All results below come from a machine-learned surrogate that estimates what the named method would give; none is a calculation or measurement. Some random noise has been added.

The ML-HSE value of the binding energy for neutral pair from neutral constituents (isolated defects minus complex) for the C–N complex (C(i)–N(As)) in zinc-blende gallium arsenide is 2.80 eV.
For the pair binding energy (neutral pair from neutral constituents, positive means attraction) for the niobium–sulfur complex (Nb$_{i}$–S$_{i}$) in zinc blende silicon carbide, the ML-HSE value is 2.71 eV.
Here the association energy for neutral defects (energy cost of separating the pair) for a vacancy of Zn next to interstitial Zr in ZnTe (F-43m) is given by ML-HSE as 3.8 eV.
ML-HSE predicts the pairing energy (neutral pair from neutral constituents, > 0 is attractive) for a molybdenum substitutional on tungsten complexed with carbon at an interstitial site in 2H-tungsten(IV) selenide to be 0.5 eV.
For the beryllium-hydrogen pair (Be_Sn–H_O) in tetragonal tin monoxide, the pairing energy for neutral pair from neutral constituents (positive means attraction) at the ML-HSE level of theory is 0.64 eV.
